{"compound": "Ir(100)/ML h-BN junction", "method": "ML-r2SCAN+rVV10", "unrelaxed work of separation [J/m²]": 0.50}
{"compound": "Ir(110)/ML MoSi2N4 junction", "method": "ML-r2SCAN+rVV10", "unrelaxed work of separation [J/m²]": 0.77}
{"compound": "Ni(111)/ML GeSe junction", "method": "ML-r2SCAN+rVV10", "unrelaxed work of separation [J/m²]": 2.09}
{"compound": "1T-TaSe2/ML GaS junction", "method": "ML-r2SCAN+rVV10", "unrelaxed work of separation [J/m²]": 0.26}
{"compound": "monolayer WSSe (S side down) on Ti2CCl2", "method": "ML-r2SCAN+rVV10", "unrelaxed work of separation [J/m²]": 0.29}
{"compound": "VN(100)/ML antimonene junction", "method": "ML-r2SCAN+rVV10", "unrelaxed work of separation [J/m²]": 0.56}
{"compound": "Al(111)/ML PdSe2 junction", "method": "ML-r2SCAN+rVV10", "unrelaxed work of separation [J/m²]": 2.28}
{"compound": "Cu(111)/ML ZrS3 junction", "method": "ML-r2SCAN+rVV10", "unrelaxed work of separation [J/m²]": 1.50}
{"compound": "Cu3Au(111)/ML SnS junction", "method": "ML-r2SCAN+rVV10", "unrelaxed work of separation [J/m²]": 0.95}
{"compound": "Au(110)/ML BiOCl junction", "method": "ML-r2SCAN+rVV10", "unrelaxed work of separation [J/m²]": 0.44}
{"compound": "monolayer GaS on Ir(100)", "method": "ML-r2SCAN+rVV10", "unrelaxed work of separation [J/m²]": 1.44}
{"compound": "Bi(01-12)/ML ZrS3 junction", "method": "ML-r2SCAN+rVV10", "unrelaxed work of separation [J/m²]": 0.33}
{"compound": "RuO2(110)/ML MoSi2N4 junction", "method": "ML-r2SCAN+rVV10", "unrelaxed work of separation [J/m²]": 0.39}
{"compound": "Ta(110)/ML MoS2 junction", "method": "ML-r2SCAN+rVV10", "unrelaxed work of separation [J/m²]": 2.43}
{"compound": "monolayer GeS on PtTe2", "method": "ML-r2SCAN+rVV10", "unrelaxed work of separation [J/m²]": 0.33}
{"compound": "HfSiS/ML HfSe2 junction", "method": "ML-r2SCAN+rVV10", "unrelaxed work of separation [J/m²]": 0.27}
{"compound": "Pb(110)/ML PdSe2 junction", "method": "ML-r2SCAN+rVV10", "unrelaxed work of separation [J/m²]": 0.53}
{"compound": "Au(111)/ML MoTe2 junction", "method": "ML-r2SCAN+rVV10", "unrelaxed work of separation [J/m²]": 0.77}
{"compound": "ZrTe2/ML GaSe junction", "method": "ML-r2SCAN+rVV10", "unrelaxed work of separation [J/m²]": 0.24}
{"compound": "monolayer α-In2Se3 (octahedral In down) on VSe2", "method": "ML-r2SCAN+rVV10", "unrelaxed work of separation [J/m²]": 0.25}
{"compound": "monolayer WS2 on CoSi2(111)", "method": "ML-r2SCAN+rVV10", "unrelaxed work of separation [J/m²]": 0.36}
{"compound": "VTe2/ML WS2 junction", "method": "ML-r2SCAN+rVV10", "unrelaxed work of separation [J/m²]": 0.29}
{"compound": "monolayer GeS on Ta(111)", "method": "ML-r2SCAN+rVV10", "unrelaxed work of separation [J/m²]": 5.94}
{"compound": "monolayer MoTe2 on Ti2CCl2", "method": "ML-r2SCAN+rVV10", "unrelaxed work of separation [J/m²]": 0.27}